# ML estimates (not first-principles results)

| Compound | Space group | System | Method | Remark | Result |
|---|---|---|---|---|---|
| trigonal Ba6SrSbIrAu2O14 | P-31c, #163 | antisite oxygen on the strontium sublattice (OSr) | ML-r²SCAN+rVV10 with HSE06 band edges | further charges may be stable | trap level E_t − E_v (1+/0) 0.50 eV |
| Al2O3 with a Pd3Hf metal gate, interfacial oxygen 7 nm⁻² | - | - | ML-r2SCAN | a learned potential made the glass | work of adhesion W_ad for rigid separation 3.23 J/m^2 |
| non-crystalline Si0.95Mg0.05O0.78N0.78 | - | - | ML-r2SCAN | a learned potential made the glass | static dielectric constant 6.52 |
| monoclinic PtRhSrB2 | C2/c, #15 | - | ML-r2SCAN | - | modulus of rigidity 61 GPa |
| cubic PtCoRhHf | F-43m, #216 | - | ML-r2SCAN | - | formation energy per atom -0.67 eV/atom |
| Mg8BeZnS10 | I-4m2 | - | ML-r2SCAN | - | κ_L (avg., isotopically pure, 300 K, r2SCAN-BTE) 16.4 W/(m·K) |
| hexagonal SrCSi3O9 | P-6c2, #188 | - | ML-HSE06 | - | ion-clamped dielectric constant 2.47 |
| hexagonal Sn4Ni14Zn7Nb6Sb5 | P6_3mc, #186 | - | ML-r²SCAN, quasi-harmonic to first order | - | r²SCAN orientation-averaged coefficient of linear thermal expansion at 300 K 10.3 ppm/°C |
| TiAl(101)/ζ-Fe2N-type Mo2C(101) stack | - | - | ML-r²SCAN+rVV10 | this method failed a lab check | work of separation 4.17 J/m^2 |
| SrZr0.5Sn0.5O3/LaScO3 on La0.5Y0.5ScO3(001) | - | - | an ML model of a dielectric-dependent hybrid + SOC | this method failed a lab check | hole barrier from SrZr0.5Sn0.5O3 into LaScO3 -0.73 eV |
| non-crystalline Nb2O5-La2O3-Al2O3 (molar ratio 45:31:24) | - | - | ML-r²SCAN+rVV10 | a learned potential made the glass | ρ 4.99 g/cc |
| monoclinic Bi9Ni8Y3LaP3 (201) | C2/m, #12 | - | ML-r²SCAN+rVV10 | - | work function Φ 4.12 eV |
| tetragonal GaZn2CuSe4 | I-42m, #121 | interchange of one Cu atom and one Zn atom, charge: 0 | ML-r2SCAN | - | defect formation energy E_form of a closely spaced antisite pair 0.22 eV |
| rhombohedral TiPbO3 | R-3c, #167 | - | ML-r2SCAN | - | predicted band-gap energy 2.00 eV |
| KCu3Te2 | C2/m | Mg on Cu's site | ML-HSE06 | further charges may be stable | trap level E_t − E_v (0/1-) 1.23 eV |
| HfRh3Ga2 | P-3m1 | (10-13) surface | ML-r2SCAN | - | work function Φ 4.51 eV |
| Si2Ta2O9/InGaAs2 gate stack | - | - | ML-r²SCAN with hybrid band edges | a learned potential made the glass; this method failed a lab check | electron barrier height 2.51 eV |
| monoclinic ZrGaS4 | P2_1/c, #14 | - | ML-r²SCAN+rVV10 | - | formation energy per atom -1.14 eV/atom |
| amorphous Si48Al32Ta20 oxynitride with 27% N | - | - | ML-r2SCAN | a learned potential made the glass | formation energy -2.39 eV/atom |
| rhombohedral RuV3Nb2 | R-3m, #166 | - | ML-r2SCAN | - | plasma energy 3.96 eV |
| cubic CaS(100) deposited on hexagonal ZnO(10-10) | - | - | ML-r²SCAN+rVV10 | this method failed a lab check | work of separation 1.03 J/m^2 |
| ZrO2 with a largely disordered Cd metal gate | - | - | ML-r2SCAN | a learned potential made the glass; this method failed a lab check | effective work function of the metal on the dielectric 3.88 eV |
| monoclinic Pd2RbAs2 | C2/m, #12 | - | ML-r2SCAN | - | plasma energy 3.77 eV |
| tetragonal Ir5Nb3 | P4/mmm, #123 | - | ML-r2SCAN | - | plasma energy 5.82 eV |
| orthorhombic Ag3Sr4Ge | Pmm2, #25 | - | ML-r²SCAN, from the Fermi surface | - | mean plasma frequency 2.69 eV |
| orthorhombic ScCuBaTe2Se | Cmcm, #63 | potassium-for-barium substitution (KBa) | ML-r²SCAN+rVV10 with HSE06 band edges | further charges may be stable | trap level E_t − E_v (0/1-) 0.00 eV |
| monoclinic HgTlFCl2 | P2_1/m, #11 | - | ML-r²SCAN+rVV10 | - | electron effective mass 0.79 m_0 |
| triclinic CrCo7La2Ca6O24 | P-1, #2 | - | ML-r²SCAN+U | - | predicted band-gap energy 0.00 eV |
| amorphous SiO2/HfO2 interface modified by an oxide layer of 50 at.% C and 50 at.% P on a cation basis | - | - | ML-r2SCAN | a learned potential made the glass; this method failed a lab check; the HfO2 is largely crystalline | threshold-voltage change (ΔV_TH) -0.577 V |
| Ni(001) on ZnGa2O4(001) (spinel structure) | - | - | ML-r²SCAN+rVV10 with HSE06 band edges | - | n-type Schottky barrier 1.12 eV |
| monoclinic RbSb3Se5 | P2_1/c, #14 | - | ML-r²SCAN and r²SCAN+rVV10 | - | ion-clamped dielectric constant 9.6 |
| Al2O3 with a crystalline Mo3HfN4 metal gate | - | - | ML-r2SCAN | a learned potential made the glass; this method failed a lab check | effective work function of the metal on the dielectric 3.45 eV |